Estimates, from a fitted model

compound | ML-estimated fundamental gap [eV]
CaScSi₄N₇ 4.6
Mn₂GdTaO₆ 3.1
Cs0.03Tl3.97CdI6 2.8
SeRe₀.₇Mn₀.₃S 1.0
RbInSe₃O₈ 4.5
CuSbPbSe₁.₆₆S₁.₃₄ 1.0
Ag2Ir2Se3S 0.70
Rb₀.₁Cs₁.₉Zn₃Te₄ 2.6
PdSO₃ 2.6
EuI₆NaRb₂ (Fm-3m) 1.9
LaRbZnSe3 2.7
Al₀.₄₄In₀.₅₆N 2.6
CsSrZn₃Sb₃ 0.34
FeSn₄P₄ 0.52
Ni₂W₃O₈ 1.9
CdS₀.₁Te₀.₉ 1.4
CdO0.6Se0.4 (F-43m) 1.4
TeMoH₆O₇ (Cc) 3.5
PH₃CS₃F₆ 4.7
Bi1.88Sc0.12S3 1.2
BeNi3Ti4O12 2.5
TlAs₀.₅P₀.₅Se₂ 1.6
GdH₂As₀.₀₅P₀.₉₅O₅ 6.8
Cs₄Sn₃PbCl₁₂ 2.5